Estimates for ideal, clean interfaces

formula	method	remark	work of separation [J m⁻²]
cubic TaN(100) on an orthorhombic Ca2Sn(100) substrate	ML-estimated r2SCAN+rVV10	this method failed a lab check: work of separation	0.96
hexagonal Ta4AlC3(0001) on a cubic Cu3Au(110) substrate	ML-estimated r2SCAN+rVV10	-	3.79
hexagonal Re(10-11) on a cubic MgS(100) substrate	ML-estimated r2SCAN+rVV10	this method failed a lab check: work of separation	1.44
body-centered cubic Ta(110) on a L12 TmIn3(110) substrate	ML-estimated r2SCAN+rVV10	-	2.94
F-43m InP(110) on Fd-3m Ca2Ta2O7(110)	ML-estimated r2SCAN+rVV10	-	0.44
cubic CsAu(110) on a cubic CoAl2O4(110) substrate	ML-estimated r2SCAN+rVV10	-	0.76
cubic BeSe(111)A on a hexagonal ZnS(10-10) substrate	ML-estimated r2SCAN+rVV10	-	0.74
cubic ZrIr3(111) on a β-TeO3(0001) substrate	ML-estimated r2SCAN+rVV10	this method failed a lab check: work of separation	4.51
cubic LaZn(110) on a tetragonal Mo3B2(201) substrate	ML-estimated r2SCAN+rVV10	-	3.04
hexagonal close-packed Os(0001) on a L12 Ni3Si(111) substrate	ML-estimated r2SCAN+rVV10	-	5.07
orthorhombic Bi2SiO5(100) on an orthorhombic CaSnO3(010) substrate	ML-estimated r2SCAN+rVV10	-	1.96
B-terminated aluminium diboride-type NbB2(0001)–Pt(001) interface	ML-estimated r2SCAN+rVV10	this method has passed no lab check, and failed one on pairs that react	4.66
B-type pentoxide-type Ta2O5(111)–Cu3Au(111) interface	ML-estimated r2SCAN+rVV10	this method failed a lab check: a work of adhesion's change between two substrates	0.85
cubic TbHg(111) on a hexagonal Tc(0001) substrate	ML-estimated r2SCAN+rVV10	-	3.34
CrB-type NiB(010) on a bct In(110) substrate	ML-estimated r2SCAN+rVV10	-	1.94
hexagonal Ta4AlC3(0001) on an orthorhombic BaCu2S2(100) substrate	ML-estimated r2SCAN+rVV10	this method failed a lab check: work of separation	3.16